Machine-learning estimates (not calculations).

Al2AgNaO4 (Amm2) by ML-r2SCANh -> static dielectric constant κ 7.2
Ga2AlSc3Er6Si9 (C2/m) by ML-DFT (r2SCAN) -> rigidity modulus 68 GPa
Zr2CoO5 (Cmcm) by ML-r2SCAN+U -> CBM effective mass 4.9 mₑ
Ag2BaS2 (10-11) with a monoclinic HfO2 (10-1) overlayer by ML-r2SCAN+rVV10 (remark: this method failed a lab check) -> interfacial work of separation 0.93 J/m^2
Ga5Cu3I2H6 (Cmcm) by ML-hybrid DFT (HSE06) -> estimated band gap 1.26 eV
amorphous Si26.1Al4.9La3.8O65.2 by ML-r2SCAN+rVV10 (remark: a learned potential made the glass) -> Young's modulus of elasticity 69 GPa
GaN–a-Tb0.6Al0.4O1.09N0.27 interface by ML-r2SCAN with hybrid band edges (remark: a learned potential made the glass; this method failed a lab check; 4f levels left out) -> barrier height for electrons going from GaN to Tb0.6Al0.4O1.09N0.27 1.45 eV
MgEr contact to GaN (0001) by ML-DFT (r2SCAN) -> areal energy density of the interface -1.56 J/m^2